- C$_{10}$H$_{16}$N$_{4}$O$_{2}$ (space group P$\bar{1}$, #2): ML-r2SCAN+rVV10 electron effective mass 4.3 m0
- (110)-oriented Y$_{10}$InGe$_{3}$As$_{2}$C$_{2}$ surface (space group Fmmm, #69): ML-r2SCAN+rVV10 work function 3.24 eV